Estimated by a model fitted to DFT

[estimated HSE] hexagonal La2O3 (P-3m1), S on O's site next to Zn on La's site (remark: shallow levels aren't counted): transition level above valence band (+5/+3) = 1.34 eV
[surrogate HSE] alpha-quartz silica, Mg_Si–Fe_i (remark: shallow levels aren't counted): transition level above valence band (-1/-2) = 6.92 eV
[ML-predicted HSE] HfO2 (hafnium oxide) (Pca2_1, No. 29), W_Hf–Hf_i (remark: shallow levels aren't counted): transition level above valence band (-2/-3) = 4.99 eV